Estimates for ideal, clean interfaces

ML-estimated r²SCAN+rVV10 gives hexagonal Ta₂GaC (0001) grown on 4H SiC (0001)A (remark: this method failed a lab check: work of separation) a work per unit area to separate the interface into two free surfaces of 5.37 J/m².

ML-estimated r²SCAN+rVV10 gives tetragonal Mo₂B (211) grown on cubic AgBr (100) (remark: this method failed a lab check: work of separation) a work per unit area to separate the interface into two free surfaces of 1.61 J/m².

ML-estimated r²SCAN+rVV10 predicts that P63/mmc MoSe2(0001) on Fd-3m Ge(100) has a work per unit area to separate the interface into two free surfaces of 0.46 J/m².

ML-estimated r²SCAN+rVV10 gives orthorhombic Y₃Ge₄ (001) grown on orthorhombic NdScO₃ (100) (remark: this method failed a lab check: work of separation) a work per unit area to separate the interface into two free surfaces of 1.57 J/m².

ML-estimated r²SCAN+rVV10 gives orthorhombic BaAg₂ (011) grown on tetragonal Cu₂ZnSiTe₄ (110) (remark: this method failed a lab check: work of separation) a work per unit area to separate the interface into two free surfaces of 0.98 J/m².

ML-estimated r²SCAN+rVV10 predicts that I4/mmm WSi2(001) on P63/mmc Ti3SiC2(0001) has a work per unit area to separate the interface into two free surfaces of 4.72 J/m².

ML-estimated r²SCAN+rVV10 predicts that I4/mmm Pt2Si(100) on I41/amd BaCu2O2(100) (remark: this method failed a lab check: work of separation) has a work per unit area to separate the interface into two free surfaces of 1.49 J/m².

ML-estimated r²SCAN+rVV10 gives Pm-3m HfRu(110) on P63/mmc Ru(0001) a work per unit area to separate the interface into two free surfaces of 4.86 J/m².

ML-estimated r²SCAN+rVV10 predicts that monoclinic ZrTe₃ (001) grown on tetragonal Ba₂PbO₄ (001) (remark: this method failed a lab check: work of separation) has a work per unit area to separate the interface into two free surfaces of 0.36 J/m².

ML-estimated r²SCAN+rVV10 predicts that TiSi₂ (111) (Fddd) grown on trigonal Ti₂O (011̄1) has a work per unit area to separate the interface into two free surfaces of 2.8 J/m².

ML-estimated r²SCAN+rVV10 predicts that orthorhombic Ag₃Sn (100) grown on hexagonal V₂AlC (0001) has a work per unit area to separate the interface into two free surfaces of 3.51 J/m².

ML-estimated r²SCAN+rVV10 gives cubic SmRh (111) grown on cubic LuPd (110) a work per unit area to separate the interface into two free surfaces of 2.78 J/m².

ML-estimated r²SCAN+rVV10 predicts that cubic Cr (110) grown on tetragonal Pb₂ZrTiO₆ (100) [perovskite (110)] (remark: this method failed a lab check: work of separation) has a work per unit area to separate the interface into two free surfaces of 2.54 J/m².

ML-estimated r²SCAN+rVV10 gives cubic ErAs (100) grown on tetragonal SrS₂ (001) (remark: this method failed a lab check: work of separation) a work per unit area to separate the interface into two free surfaces of 0.84 J/m².

ML-estimated r²SCAN+rVV10 predicts that tetragonal CuBS₂ (110) grown on rhombohedral LiCoO₂ (101̄4) has a work per unit area to separate the interface into two free surfaces of 0.57 J/m².

ML-estimated r²SCAN+rVV10 gives rhombohedral NaInS₂ (101̄4) grown on cubic Ge (110) a work per unit area to separate the interface into two free surfaces of 0.63 J/m².

ML-estimated r²SCAN+rVV10 gives cubic RbCl (100) grown on tetragonal CaWO₄ (001) a work per unit area to separate the interface into two free surfaces of 0.31 J/m².

ML-estimated r²SCAN+rVV10 gives Ibam SiS2(110) on Fm-3m BaO(100) a work per unit area to separate the interface into two free surfaces of 0.23 J/m².

ML-estimated r²SCAN+rVV10 gives orthorhombic Cu₃Al (001) grown on hexagonal CdS (101̄0) (remark: this method failed a lab check: work of separation) a work per unit area to separate the interface into two free surfaces of 1.09 J/m².

ML-estimated r²SCAN+rVV10 predicts that hexagonal LiPd (0001) grown on tetragonal Sn (110) has a work per unit area to separate the interface into two free surfaces of 2.2 J/m².

ML-estimated r²SCAN+rVV10 gives the CaZrO₃ (001)–Os (0001) interface (remark: this method failed a lab check: a work of adhesion's change between two substrates) a reversible work per unit area to separate the interface into two free surfaces of 1.66 J/m².

ML-estimated r²SCAN+rVV10 gives hexagonal Hf₅Si₃ (0001) grown on cubic C (111) (remark: this method failed a lab check: work of separation) a work per unit area to separate the interface into two free surfaces of 4.8 J/m².

ML-estimated r²SCAN+rVV10 predicts that trigonal HfS₂ (0001) grown on cubic Li₂AgSb (110) has a work per unit area to separate the interface into two free surfaces of 0.62 J/m².

ML-estimated r²SCAN+rVV10 gives I4/mmm La2BiO2(101) on Pnnm CaBr2(100) (remark: this method failed a lab check: work of separation) a work per unit area to separate the interface into two free surfaces of 0.64 J/m².